Surrogate-model predictions

ML-HSE06 gives Te on O's site next to Zr on Ge's site in quartz-type GeO2 a charge-conserving binding energy for Te_O(+1) + Zr_Ge(0) → Te_O–Zr_Ge(+1) of 0.67 eV. ML-predicted HSE06 gives a complex of scandium in place of one gallium atom and strontium on the gallium site in InGaZnO4 (P2/m) (an ordered alloy) a binding energy when E_F lies at the conduction band's bottom of 0.03 eV. estimated HSE06 predicts that sulfur in place of one carbon atom next to a manganese atom at an interstitial site in C (Fd-3m) has a binding energy (positive if they attract) (S_C(+2) + Mn_i(+1) → S_C–Mn_i(+3)) of -1.66 eV. estimated HSE06 gives the nearest-neighbour pair of Mg substituting for Zr and a single Si atom replacing Hf in Hf0.5Zr0.5O2 in hafnia's polar orthorhombic form, with Hf and Zr in alternate (001) planes a binding energy (positive if they attract) (Mg_Zr(-2) + Si_Hf(0) → Mg_Zr–Si_Hf(-2)) of 0.47 eV.